Q: What does ML-DD-RSH-CAM give for P on In's site in Sr3InP3 in Cmce (remark: further charges may be stable)?
A: The charge-state transition level (0/−) referenced to the VBM is 1.62 eV.

Q: What does ML-r²SCAN with hybrid band edges give for amorphous Zr0.9Ti0.1O2 on Si3Ge (remark: a learned potential made the glass; this method failed a lab check)?
A: The conduction-edge offset (barrier for electrons) is 1.15 eV.

Task: estimate the ML-r²SCAN+rVV10 result for the (010) surface of FeO(OLi) in Cmc2_1, orthorhombic.
Answer: E_vac − E_VBM 5.12 eV

Q: What does ML-r²SCAN give for the dilute limit of Zr doping in molybdenum?
A: The solution enthalpy referenced to the pure solute element is -0.18 eV.